| Crystal | Space group | System | Method | Remark | Result |
|---|---|---|---|---|---|
| largely disordered Sc3Ir deposited on a-Al2O3, with 7 interfacial O atoms per nm² | - | - | ML-r²SCAN | a learned potential made the glass | unrelaxed work of adhesion 3.12 J m⁻² |
| BiGa2O4(OH) | P31 | - | ML-r²SCAN | - | average electron effective mass 0.83 m₀ |
| O7Ti2Zn3 | Fmm2, no. 42 | point defect Ti(i), growth conditions most conducive to defect formation | ML-r2SCAN with HSE06 band edges | further charges may be stable | defect formation energy E^f for a mid-gap Fermi level -0.80 eV |
| Cs2F5Sb | I4mm, no. 107 | - | ML-r2SCAN+rVV10 | - | average electron effective mass 1.28 m₀ |
| crystalline Zr3MoN4 deposited on a-Al2O3, with 2 interfacial O atoms per nm² | - | - | ML-r²SCAN | a learned potential made the glass | unrelaxed work of adhesion 3.70 J m⁻² |
| H12Li11NiO4V2 | P-1, no. 2 | - | ML-r2SCAN+rVV10 | - | average electron effective mass 4.3 m₀ |
| PtSb(10-10)/Cs2S(100) interface | - | - | ML-r2SCAN+rVV10 with HSE06 band edges | this method failed a lab check | Schottky barrier to the conduction band 2.59 eV |
| Ni2P on GaAs(110) | - | - | ML-r²SCAN | - | interface energy 0.96 J m⁻² |